Estimated by a model fitted to DFT

compound & theory & remark & work of separation [J/m²] \\
\hline
orthorhombic Cu3Sn (100)/cubic YIr2 (111) interface & ML-predicted r2SCAN+rVV10 & - & 3.28 \\
Im-3m K(100) on Pnma SrRuO3(010) & ML-predicted r2SCAN+rVV10 & - & 2.13 \\
cubic YSb (100)/cubic DyH2 (111) interface & ML-predicted r2SCAN+rVV10 & - & 1.23 \\
cubic LiGa (111)/cubic RaF2 (111) interface & ML-predicted r2SCAN+rVV10 & this method failed a lab check: work of separation & 1.03 \\